# Learned estimates of DFT results (not first-principles results)

When Ba2Cr2O5(OH)2·H2O (No. 43) is calculated with ML-r2SCAN, the average electron effective mass is 9.2 m₀.

When nitrogen substituting for selenium (N(Se)) in Zn8Se7S (No. 216) is calculated with an ML model of the study of a defect (r2SCAN, against HSE06's band edges) (remark: further charges may be stable), the defect formation energy at mid-gap under the most favorable growth conditions is 1.60 eV.

When an isolated Sr solute atom in Pd (No. 194) is calculated with ML-r2SCAN, the E_sol relative to the pure solute element is -0.83 eV.

When an oxygen-on-sulfur antisite (O(S)) in KNH2SO3 (No. 57) is calculated with ML-DD-RSH-CAM (remark: further charges may be stable), the (0/1+) defect level above the top of the valence band is 3.83 eV.

We ran ML-r2SCAN+rVV10 on SiTaPbOx glass (Si:Ta:Pb = 61:35:4) (remark: a learned potential made the glass) and found that its tensile modulus is 67 GPa.

When the TaS2/ML MoSe2 contact is calculated with ML-r2SCAN+rVV10, the ideal work of separation (unrelaxed) is 0.35 J/m^2.

When Sc5Si3(10-10)/Sn(110) is calculated with ML-r2SCAN+rVV10 (remark: this method failed a lab check), the W_sep is 2.33 J/m^2.

When MnHg (No. 221) is calculated with ML-r2SCAN, the free-carrier plasma frequency is 5.88 eV.